ML estimates (not calculations).

[ML-RPBE] BiSI (bismuth sulfoiodide) (#62), (100)-oriented surface: energy of oxygen adsorption with the revised Perdew–Burke–Ernzerhof (RPBE) functional = 2.18 eV
[ML-RPBE] Ga27Sb26N (F-43m), (110) surface: energy of oxygen adsorption with the revised Perdew–Burke–Ernzerhof (RPBE) functional = 0.39 eV
[ML-RPBE] KBaGaC6 (P-3m1), (10-13) surface: *COOH adsorption energy ΔE from RPBE = -0.70 eV
[ML-DFT (r2SCAN)] ZnNi3 (110) surface (#221): E_ads of NH3 (r2SCAN) = -0.91 eV
[an ML model of the study of adsorption in HSE06 (starting from r2SCAN+rVV10's structures)] KCrSnS4 (P2/c), (010) surface: CO adsorption energy (HSE06) = -0.38 eV
[ML-RPBE] YScPtGa (001) surface (#47): energy of hydrogen adsorption with the revised Perdew–Burke–Ernzerhof (RPBE) functional = -0.46 eV
[ML-RPBE] NbCo5Be2 (Cmmm), (110) surface: *OH adsorption energy ΔE from RPBE = -0.92 eV
[ML-RPBE] Ti6C4Sb (112) surface (#63): energy of oxygen adsorption with the revised Perdew–Burke–Ernzerhof (RPBE) functional = -2.53 eV
[ML-RPBE] CaPt5In (011) surface (#62): energy of hydrogen adsorption with the revised Perdew–Burke–Ernzerhof (RPBE) functional = -0.61 eV
[ML-DFT (r2SCAN)] TiBe4Pd4RhAu5 (001) surface (#111): meta-GGA (r2SCAN) adsorption energy for *S = -0.61 eV
[ML-DFT (r2SCAN)] Pu9Zr27Pa4Re12O12 (P63/mmc), (0001) surface: E_ads of NH3 (r2SCAN) = -1.17 eV
[an ML model of the study of adsorption in HSE06 (starting from r2SCAN's structures)] GeC (P63mc), (11-20) surface: OH adsorption energy (HSE06) = -0.23 eV
[an ML model of the study of adsorption in HSE06 (starting from r2SCAN's structures)] LaRu2As2 (110) surface (#139): HSE06-calculated sulfur adsorption energy ΔE_S = -1.78 eV
[ML-RPBE] Mn3VZn9Ni3 (010) surface (#61): energy of hydrogen adsorption with the revised Perdew–Burke–Ernzerhof (RPBE) functional = -0.26 eV
[an ML model of the study of adsorption in HSE06+D4 (starting from r2SCAN+rVV10's structures)] SrNi6As2 (103) surface (#123): energy of adsorption of CO from the D4-corrected HSE06 hybrid functional = -2.17 eV
[ML-DFT (r2SCAN)] Ru3SrS2 (Cmcm), (110) surface: meta-GGA (r2SCAN) adsorption energy for *H = -0.64 eV
[an ML model of the study of adsorption in HSE06+D4 (starting from r2SCAN+rVV10's structures)] Sc4Sb2AsSe (11-3) surface (#10): E_ads(H) from HSE06+D4 = 0.41 eV
[ML-RPBE] MnCu48Sn15 (Fmm2), (010) surface: *OOH adsorption energy ΔE from RPBE = 3.59 eV
[an ML model of the study of adsorption in HSE06+D4 (starting from r2SCAN's structures)] Cu3AlAs2 (10-12) surface (#157): E_ads(O) from HSE06+D4 = -0.39 eV
[ML-DFT (r2SCAN)] SrAgIn5 (115) surface (#123): meta-GGA (r2SCAN) adsorption energy for *H = 0.13 eV
[ML-DFT (r2SCAN)] Au4Ge3Mg5 (100) surface (#7): meta-GGA (r2SCAN) adsorption energy for *S = -1.38 eV
[an ML model of the study of adsorption in HSE06 (starting from r2SCAN+rVV10's structures)] Bi3GaSb4 (100) surface (#215): HSE06-calculated sulfur adsorption energy ΔE_S = 0.10 eV
[ML-RPBE] VPt8 (110) surface (#139): *OOH adsorption energy ΔE from RPBE = 3.43 eV
[an ML model of the study of adsorption in HSE06+D4 (starting from r2SCAN's structures)] ZnY2O4 (100) surface (#227): energy of adsorption of OH from the D4-corrected HSE06 hybrid functional = 1.17 eV